* double-layer Ca2N: ML-r2SCAN+rVV10 (remark: this method failed a lab check) energy per unit area required to separate the layers 0.504 J/m^2
* double-layer VTe2Br2: ML-r2SCAN+rVV10 (remark: this method failed a lab check) energy per unit area required to separate the layers 0.240 J/m^2
* double-layer AgNH3Br: ML-r2SCAN+rVV10 (remark: this method failed a lab check) energy per unit area required to separate the layers 0.325 J/m^2
* double-layer SnI4O12: ML-r2SCAN+rVV10 (remark: this method failed a lab check) energy per unit area required to separate the layers 0.732 J/m^2
* bilayer Nb3Cl8: ML-r2SCAN+rVV10 (remark: this method failed a lab check) energy per unit area required to separate the layers 0.232 J/m^2
* double-layer ScBr3: ML-r2SCAN+rVV10 (remark: this method failed a lab check) energy per unit area required to separate the layers 0.179 J/m^2
* double-layer TaRhTe4: ML-r2SCAN+rVV10 (remark: this method failed a lab check) energy per unit area required to separate the layers 0.356 J/m^2
* double-layer MgTl2Te4: ML-r2SCAN+rVV10 (remark: this method failed a lab check) energy per unit area required to separate the layers 0.286 J/m^2
* double-layer Sb2Te2S: ML-r2SCAN+rVV10 (remark: this method failed a lab check) energy per unit area required to separate the layers 0.309 J/m^2
* double-layer Au2Zr(OH)6: ML-r2SCAN+rVV10 (remark: this method failed a lab check) energy per unit area required to separate the layers 0.614 J/m^2
* double-layer Au2As4S3Cl2: ML-r2SCAN+rVV10 (remark: this method failed a lab check) energy per unit area required to separate the layers 0.314 J/m^2
* double-layer Ge2PtS6: ML-r2SCAN+rVV10 (remark: this method failed a lab check) energy per unit area required to separate the layers 0.283 J/m^2
* bilayer V2O5: ML-r2SCAN+rVV10 (remark: this method failed a lab check) energy per unit area required to separate the layers 0.435 J/m^2
* bilayer AlBr3: ML-r2SCAN+rVV10 (remark: this method failed a lab check) energy per unit area required to separate the layers 0.166 J/m^2
* bilayer CrTe3: ML-r2SCAN+rVV10 (remark: this method failed a lab check) energy per unit area required to separate the layers 0.417 J/m^2